According to ML-r2SCAN with HSE06 band edges, Cu3Se2 on top of GaN(000-1) (remark: this method failed a lab check) has an electron injection barrier of 2.27 eV.
At the ML-r2SCAN level, LaAgIn (Imm2) shows a bare plasma frequency ω_pl of 2.50 eV.
According to ML-r2SCAN with HSE06 band edges, a Mg-for-Nd substitution in BaNdGaO4 (P212121) (remark: further charges may be stable; 4f levels left out) has an ε(-/0) − E_v of 1.17 eV.
At the ML-HSE06 level, a Rh-for-Cd substitution in ordered Mg0.5Cd0.5GeAs2 (I-4) (remark: further charges may be stable) shows an ε(-/0) − E_v of 0.84 eV.
According to ML-HSE06, a N-for-O substitution in Mg3TeO6 (R-3) (remark: further charges may be stable) has an ε(-/0) − E_v of 2.66 eV.
At the ML-HSE06+SOC level, the Al0.125Ga0.875As0.375P0.625/InGaAs (In fraction 0.375) interface, coherently strained to (001)-oriented GaAs (remark: this method failed a lab check) shows a conduction band offset (In0.375Ga0.625As relative to Al0.125Ga0.875As0.375P0.625) of -0.53 eV.
At the ML-HSE06 level, KMnRu3O8 (Cm) shows an estimated E_g of 0.49 eV.
According to an ML model of a dielectric-dependent hybrid+SOC, LaLuO3/Ba0.5Pb0.5ZrO3 on La0.5Bi0.5In0.5Lu0.5O3(001) (remark: this method failed a lab check) has a valence band offset (LaLuO3 relative to Ba0.5Pb0.5ZrO3) of -0.11 eV.
According to ML-r2SCAN+rVV10, C30H18N6 (P-1) has a m_e* of 3.5 mₑ.
At the ML-r2SCAN level, the (1-10) surface plane of Ag18TiN6Se5O18 (P1) shows a γ_surf of 0.42 J/m^2.
At the ML-r2SCAN level, an isolated Cu solute atom in Zr (P6/mmm) shows a solution enthalpy referenced to the pure solute element of 0.56 eV.
At the ML-HSE06+SOC level, InAs/In0.125Ga0.875Sb on GaAs0.6875Sb0.3125(001) (remark: this method failed a lab check) shows a valence band offset (InAs relative to In0.125Ga0.875Sb) of -0.78 eV.
According to ML-r2SCAN, the (001) surface plane of ordered Hg0.5Zn0.5GeAs0.5P1.5 (P1) has a γ_surf of 0.69 J/m^2.
According to ML-r2SCAN, Ta3VW12N12 (R-3) has an estimated E_g of 0.00 eV.
According to ML-r2SCAN with HSE06's shift, amorphous TiO2-Bi2O3-Y2O3 (molar ratio 76.5:13.6:9.9) (remark: a learned potential made the glass; this method failed a lab check) has an estimated optical band gap (Tauc) of 3.81 eV.
According to ML-G0W0 with spin-orbit coupling, CdAlSbTe (R3m) has an estimated E_g of 1.74 eV.
At the ML-r2SCAN, from the Fermi surface level, Ca30Ga2Au3N5 (C2/c) shows an average plasma frequency of 1.68 eV.
According to ML-r2SCAN+rVV10 with HSE06 band edges, Mo(110) on NaF(001) (rock salt structure) has an electron injection barrier of 3.29 eV.
At the ML-r2SCAN level, BaTb2BeO5 (Pnma) (at 300 K) shows a k_L (no isotope scattering) of 3.4 W/(m·K).
At the ML-r2SCAN level, the (110) surface plane of Ta (I-43m) shows a H2O adsorption energy (r2SCAN) of -0.91 eV.
According to ML-r2SCAN, Sc and Mn on each other's sites in Sc2MnSn (Fm-3m) (charge: 0) has a ΔE for site exchange of a nearby atom pair of 0.59 eV.
According to ML-r2SCAN+rVV10 with HSE06 band edges, a Sb interstitial in ZnCd4HgSe5S (Pm) (in the growth that favours it most) (remark: further charges may be stable) has a defect formation energy at mid-gap of 2.04 eV.
At the ML-r2SCAN+rVV10 level, cubic LaZn(111) covered by bcc Na(110) (remark: this method failed a lab check) shows a W_sep of 0.97 J/m^2.
At the ML-r2SCAN level, AlMo4Se8 (F-43m) shows a shear modulus G of 44.9 GPa.